formula; symmetry; case; functional; remark; result
Sn; I41/amd; dilute Zn solute; ML-r2SCAN meta-GGA; -; heat of solution from its element 0.35 eV
barium palladium germanide BaPdGe; #44; (211) surface plane; ML-RPBE; -; adsorption energy of N by RPBE 0.30 eV
Mg-Ta-Pd compound Mg2TaPd9; #123; -; ML-r2SCAN meta-GGA; -; plasma frequency 3.84 eV
β-(In0.25Ga0.75)2O3/β-(Al0.625Ga0.375)2O3 heterojunction, (001) orientation, at the in-plane lattice constant of β-Al0.75Ga1.25O3; -; -; an ML model of a dielectric-dependent hybrid+SOC; this method failed a lab check; electron barrier from the first layer into the second 1.58 eV
Sc3HgCo7; Pnma; -; ML-r2SCAN meta-GGA; -; formation energy -0.17 eV per atom
FeNi(100) (P4/mmm)/K2S(110) (Fm-3m); -; -; ML-r²SCAN+rVV10 with HSE06 band edges; this method failed a lab check; electron barrier 0.50 eV
InGaN (In content 37.5%)/InAlN (In content 25%) heterojunction, (10−10) orientation, at the in-plane lattice constant of ZnO; -; -; ML-HSE06+SOC; this method failed a lab check; electron barrier from the first layer into the second 0.92 eV
Ca3Al2MoO9; P-3m1; -; ML-r2SCAN meta-GGA; -; static dielectric constant 31.4